Surrogate-model predictions for possibly hypothetical materials (not simulated directly):

| Compound | Symmetry | System | Method | Result |
|---|---|---|---|---|
| Ca2BiIrF6 | Fm-3m | - | ML-r2SCAN meta-GGA | mean field temperature 8.9 K |
| cubic francium thallium gallium fluoride (Fr2TlGaF6) | Fm-3m | - | ML-r2SCAN meta-GGA | formation energy with spin-orbit coupling -2.81 eV/atom |
| Te2SC | P63/mmc | neutral S vacancy, S-rich | ML-r2SCAN meta-GGA | change of net moment -0.01 μB |
| tetragonal Ta2Cu2In intermetallic | P4/nmm | - | ML-r2SCAN meta-GGA | highest plasma frequency 4.48 eV |